Estimated by a model fitted to DFT

crystal, method, remark, work of separation (WoS) [J/m^2]
Pm-3m YMg(110) on P63/mcm Y5Si3(10-10), surrogate r2SCAN+rVV10, -, 2.11
TiC(100) on a TiB₂(0001) substrate, surrogate r2SCAN+rVV10, -, 4.87
Ir(110) on a MgCl₂(0001) substrate, surrogate r2SCAN+rVV10, this method failed a lab check: work of separation, 0.36
PbS(100) on a Zn₂SnO₄(001) [spinel (100)] substrate, surrogate r2SCAN+rVV10, -, 1.21
Fm-3m Al(111) on I-42d SiO2(100), surrogate r2SCAN+rVV10, this method failed a lab check: work of separation, 1.9
Pb(111) on a Pd₇Se₄(010) substrate, surrogate r2SCAN+rVV10, -, 1.95
Hf₂Si(001) on a cubic GaN(110) substrate, surrogate r2SCAN+rVV10, this method failed a lab check: work of separation, 3.49
P4/mmm Ba2Nb5O9(001) on Pnma SrCaSi(001), surrogate r2SCAN+rVV10, this method failed a lab check: work of separation, 1.61
PdHg(101) on a trigonal Pr₂O₃(011̄1) substrate, surrogate r2SCAN+rVV10, this method failed a lab check: work of separation, 0.99
BaSnO₃(100) on a Cu₃TaTe₄(100) substrate, surrogate r2SCAN+rVV10, -, 0.87
Ni₂Si(001) on an Yb(100) substrate, surrogate r2SCAN+rVV10, -, 3.05
Sn(101) on an InI(001) substrate, surrogate r2SCAN+rVV10, this method failed a lab check: work of separation, 0.45